Compound & Symmetry & System & Functional & Remark & Result \\
\hline
Cu3(PO4)2 & P-1 & - & ML-HSE06 & - & electronic permittivity 3.30 \\
Ba2SnRuO6 & Fm-3m & at 300 K & ML-r2SCAN & - & isotopically pure lattice thermal conductivity 8.2 W/(m K) \\
Pr(0001) on top of BiAlO₃(11-20) & - & - & ML-r2SCAN+rVV10 with HSE06 band edges & this method failed a lab check; 4f levels left out & electron barrier 0.54 eV \\
Cu₅Mn₃Ti₁₂Ta₃ & P4₂/m & neutral Cu vacancy, Cu-rich growth conditions & ML-r2SCAN & - & defect formation energy 1.63 eV \\